Estimates, from a fitted model

Each compound, then its ML-estimated longitudinal sound speed [km·s⁻¹]
Na₈Mg₁₀.₆Cu₇.₄Sb₂₈, 3.50
Ca₃Y₂Si₃O₁₂ (space group Ia3̄d), 7.8
MoP₂Ir, 5.9
Cu₂Ga₀.₁Ge₀.₉S₃, 4.84
MnCo, 6.1
Ti₃PdC₂, 7.1
cadmium selenate, 4.35
Sr0.99Mn0.01Cl2, 4.28